Approximate values: calculated results with some random noise added.

Approximate r²SCAN | F diffusing interstitially in InP (No. 216, zinc-blende, charge state -1) | energy barrier for three-dimensional migration | about 0.9 eV
Using approximate r²SCAN, we find that the vacancy–solute binding energy (positive values indicate attraction) for Pd migration by the vacancy mechanism in Cu (Fm-3m, fcc, on Cu's site, paired with a vacancy of Cu) is about 0.07 eV.
Within approximate r²SCAN, the energy for Ga-site substitution in the second In₀.₅Ga₀.₅As atomic layer with respect to the main interfacial site for zinc incorporated on aluminum, gallium or indium sites at the interface between In₀.₅Al₀.₅As and the In₀.₅Ga₀.₅As(001) substrate (1.44×10¹⁴ per cm²) comes to 0.02 eV.
For Pt-vacancy-assisted migration of Pt-site In in Pt (No. 225, fcc), approximate r²SCAN gives the Ea for diffusion as about 1.74 eV.
The E(2+/0) - E_VBM obtained with approximate PBE0 for the F-H pair (F_O–Hᵢ) in beta-Ga₂O₃ (No. 12) is 4.2 eV.
In this work, the metastable E(2−/3−) - E_VBM for Ca on Hf's site next to In on Hf's site in monoclinic HfO2 (P21/c) at the approximate HSE level is about 1.43 eV.
